Machine-learning estimates, not calculations

monoclinic hafnium dioxide, v_O-P_O associate / surrogate DFT-HSE06 / binding energy of the complex (energy released on pairing) for Fermi level at the host's own trapped hole's level: -3.45 eV
4H-silicon carbide (space group P63mc), S_Si-Ge_Si associate / ML-predicted DFT-HSE06 / binding energy of the complex (energy released on pairing) for Ge_Si (q = 0) + S_Si (q = 0) ⇌ (Ge_Si–S_Si) (q = 0): 0.04 eV
rutile SnO2 (space group P42/mnm), Ga on Sn's site next to Mg on Sn's site / ML-predicted DFT-HSE06 (remark: shallow levels aren't counted) / triple acceptor level (-3/-2) above Ev: 2.02 eV
rhombohedral lanthanum aluminum oxide, Y_La-K_Al associate / ML-DFT-HSE06 (remark: shallow levels aren't counted) / double acceptor level (-2/-1) above Ev: 1.49 eV
ZrSiO4 (space group I41/amd), Fe on Zr's site next to W on Si's site / ML-estimated DFT-HSE06 (remark: shallow levels aren't counted) / triple donor level (+2/+3) below Ec: 6.44 eV
wurtzite AlN (space group P63mc), As on N's site next to Ga on N's site / surrogate DFT-HSE06 (remark: shallow levels aren't counted) / triple donor level (+2/+3) above Ev: 0.95 eV
α-aluminium oxide (space group R-3c), Fe_Al-C_Al associate / ML-estimated DFT-HSE06 (remark: shallow levels aren't counted) / transition level (-4/-2) above Ev: 6.31 eV
monoclinic gallia, Li_i-Ga_O associate / ML-estimated DFT-HSE06 / binding energy of the complex (energy released on pairing) for neutral pair from neutral constituents: 1.68 eV
low quartz (silicon dioxide), C_i-Hf_Si associate / surrogate DFT-HSE06 (remark: shallow levels aren't counted) / double acceptor level (-2/-1) above Ev: 5.64 eV
α-gallium(III) nitride, Ti_Ga-Si_Ga associate / ML-estimated DFT-HSE06 (remark: shallow levels aren't counted) / double donor level (+1/+2) above Ev: 2.35 eV
cubic BAs (space group F-43m), F on As's site next to O on As's site / ML-estimated DFT-HSE06 / binding energy of the complex (energy released on pairing) for EF at the VBM: 0.23 eV
monoclinic ZrO2 (space group P21/c), Ti on Zr's site next to interstitial Li / estimated DFT-HSE06 / binding energy of the complex (energy released on pairing) for neutral pair from neutral constituents: 2.03 eV